# Predictions of a model fitted to DFT for real and hypothetical materials (not simulated directly)

Mg2BiAs (space group I-42d, no. 122) / ML-r²SCAN+rVV10 / largest frequency gap in the phonon band structure 32 cm^-1
Hf2Nb2AlSbOs2 (space group P-1, no. 2) / ML-DFT (r2SCAN) / largest frequency gap in the phonon band structure 9 cm^-1